Estimates from a network trained on simulations:

monolayer SnSe2 on Zr(0001) by ML-r2SCAN+rVV10 with HSE06 band edges (remark: this method failed a lab check) → electron barrier 0.60 eV
Os(0001) contact to ML phosphorene by ML-r2SCAN+rVV10 with HSE06 band edges (remark: this method failed a lab check) → electron barrier 0.45 eV
Os(0001) contact to ML BiOBr by ML-r2SCAN+rVV10 with HSE06 band edges (remark: this method failed a lab check) → electron barrier -0.36 eV
TiTe$_{2}$ contact to ML Sb$_{2}$Te$_{3}$ by ML-r2SCAN+rVV10 with HSE06 band edges (remark: this method failed a lab check) → electron barrier 0.39 eV
NiTe$_{2}$ contact to ML PtTe$_{2}$ by ML-r2SCAN+rVV10 with HSE06 band edges (remark: this method failed a lab check) → electron barrier 0.63 eV
monolayer Sb2Te3 on RuAl(110) by ML-r2SCAN+rVV10 with HSE06 band edges (remark: this method failed a lab check) → electron barrier -0.14 eV
monolayer SnS2 on TaSe2 by ML-r2SCAN+rVV10 with HSE06 band edges (remark: this method failed a lab check) → electron barrier 0.65 eV
Ag(111) contact to ML GaTe by ML-r2SCAN+rVV10 with HSE06 band edges (remark: this method failed a lab check) → electron barrier 0.42 eV
IrTe$_{2}$ contact to ML α-In$_{2}$Se$_{3}$ (tetrahedral In down) by ML-r2SCAN+rVV10 with HSE06 band edges (remark: this method failed a lab check) → electron barrier 0.96 eV
CoSi$_{2}$(111) contact to ML Bi$_{2}$Te$_{3}$ by ML-r2SCAN+rVV10 with HSE06 band edges (remark: this method failed a lab check) → electron barrier -0.57 eV
monolayer MoSSe (S side down) on TiN(100) by ML-r2SCAN+rVV10 with HSE06 band edges (remark: this method failed a lab check) → electron barrier 0.14 eV
1T-TaS$_{2}$ contact to ML ZrS$_{2}$ by ML-r2SCAN+rVV10 with HSE06 band edges (remark: this method failed a lab check) → electron barrier 0.35 eV
IrO$_{2}$(110) contact to ML BiOI by ML-r2SCAN+rVV10 with HSE06 band edges (remark: this method failed a lab check) → electron barrier 0.02 eV
monolayer PtSe2 on Cd(10-10) by ML-r2SCAN+rVV10 with HSE06 band edges (remark: this method failed a lab check) → electron barrier 0.68 eV
monolayer ZrSe2 on TiSe2 by ML-r2SCAN+rVV10 with HSE06 band edges (remark: this method failed a lab check) → electron barrier 0.54 eV
monolayer ZrS3 on NbSe2 by ML-r2SCAN+rVV10 with HSE06 band edges (remark: this method failed a lab check) → electron barrier 1.06 eV
In(001) contact to ML MoS$_{2}$ by ML-r2SCAN+rVV10 with HSE06 band edges (remark: this method failed a lab check) → electron barrier 0.34 eV
ZrSiSe contact to ML PtS$_{2}$ by ML-r2SCAN+rVV10 with HSE06 band edges (remark: this method failed a lab check) → electron barrier 0.79 eV
Co(10$\bar{1}$0) contact to ML WSi$_{2}$N$_{4}$ by ML-r2SCAN+rVV10 with HSE06 band edges (remark: this method failed a lab check) → electron barrier 0.54 eV
monolayer HfS2 on Pb(100) by ML-r2SCAN+rVV10 with HSE06 band edges (remark: this method failed a lab check) → electron barrier 0.26 eV
monolayer MoS2 on RhTe2 by ML-r2SCAN+rVV10 with HSE06 band edges (remark: this method failed a lab check) → electron barrier 0.81 eV
Cu(100) contact to ML WSSe (S side down) by ML-r2SCAN+rVV10 with HSE06 band edges (remark: this method failed a lab check) → electron barrier 0.50 eV
Sn(101) contact to ML GeSe by ML-r2SCAN+rVV10 with HSE06 band edges (remark: this method failed a lab check) → electron barrier 0.93 eV
Pb(111) contact to ML InSe by ML-r2SCAN+rVV10 with HSE06 band edges (remark: this method failed a lab check) → electron barrier 0.09 eV